Estimates, from a fitted model

Table. ML-estimated temperature of fusion [kelvins].
GdSb3: 1304
Li2PdCl4: 685
SeO: 496
Ta0.81Ti0.19N: 2800
RbDy2Ag3Se5: 1320
Dy26Al9Ru8 (P4/mbm): 1245
Co5F6: 1253
LaCo (P4/mmm): 1116
FePtP: 1324
HfCu: 1423
Cu2BiS3: 939
ZrH5C5I3: 660
Mn2GaPt: 1531
DySe: 2468
Sb2Rh3SSe: 1286
Li0.6Na1.4CO3 (C2/m): 1007
TiIr2: 2282
HCl0.61F0.39 (Fm-3m): 157
NbCr2Te4: 1282
BiBr3KO3Sb: 897
CePdFe: 1189
CsTl2InF6: 885
BaGePd: 1387
ErH3 (C2/m): 1377
Er2Ge3Rh: 1670
Li2MgF4: 1068
TmSi2Mg10: 997
TcAu2O3F7: 448
Ti3Au5: 1731
Cs2LaCl5: 1018
Cs2SF6: 596
AlMgMnN3: 1700